{"compound": "Pd3Ag2Au3", "space_group": "I-4m2, no. 119", "method": "ML-r²SCAN", "formation enthalpy [eV per atom]": -0.11}